According to ML-r2SCAN meta-GGA, amorphous Al$_2$O$_3$ with a crystalline Mo$_3$ScBa$_4$ overlayer (remark: a learned potential made the glass; this method failed a lab check) has a gate electrode EWF of 3.19 eV.